amorphous Zn50Al50 oxynitride with 72% N
functional: ML-r2SCAN+rVV10
remark: a learned potential made the glass
Young's modulus: 146 GPa